Estimated by a model fitted to DFT

Task: estimate the estimated r2SCAN+rVV10 result for Fd-3m LiZn(111) on P63/mmc Cr2AlC(0001).
Answer: ideal work of separation (W_sep) 2.79 J/m^2

Q: What does estimated r2SCAN+rVV10 give for P63/mmc TaS2(0001) on I-42d AgAlS2(101) (remark: this method failed a lab check: work of separation)?
A: The ideal work of separation (W_sep) is 0.37 J/m^2.

Task: estimate the estimated r2SCAN+rVV10 result for NbAu2(11-20) (P6/mmm) on a Hf5Ge3(10-10) (P63/mcm) substrate.
Answer: ideal work of separation (W_sep) 4.28 J/m^2

Q: What does estimated r2SCAN+rVV10 give for K(100) (Im-3m) on a ZrTe3(001) (P21/m) substrate?
A: The ideal work of separation (W_sep) is 1.04 J/m^2.

Q: What does estimated r2SCAN+rVV10 give for CaCd2Sb2(0001) (P-3m1) on a Ge(100) (Fd-3m) substrate?
A: The ideal work of separation (W_sep) is 1 J/m^2.

Task: estimate the estimated r2SCAN+rVV10 result for La(001) on HfN(001) (rock salt structure) (remark: this method has passed no lab check, and failed one on pairs that react).
Answer: separation work 1.99 J/m^2

Q: What does estimated r2SCAN+rVV10 give for CoSi(111) (P213) on a Pd2Si(10-10) (P-62m) substrate?
A: The ideal work of separation (W_sep) is 3.67 J/m^2.

Q: What does estimated r2SCAN+rVV10 give for TiSi2(111) (Fddd) on a TaN(11-20) (P-6m2) substrate?
A: The ideal work of separation (W_sep) is 3.01 J/m^2.

Task: estimate the estimated r2SCAN+rVV10 result for BaSrTi2O6(100) (I4mm) [perovskite (110)] on a NaInS2(10-14) (R-3m) substrate.
Answer: ideal work of separation (W_sep) 0.64 J/m^2

Q: What does estimated r2SCAN+rVV10 give for ScB12(110) (Fm-3m) on a BiAlO3(11-20) (R3c) substrate (remark: this method failed a lab check: work of separation)?
A: The ideal work of separation (W_sep) is 2.78 J/m^2.

Q: What does estimated r2SCAN+rVV10 give for Fm-3m Ir(111) on Pbam Y4C5(010)?
A: The ideal work of separation (W_sep) is 3.98 J/m^2.

Q: What does estimated r2SCAN+rVV10 give for SiSe2(010) (Ibam) on a BaTiO3(010) (Amm2) substrate?
A: The ideal work of separation (W_sep) is 0.29 J/m^2.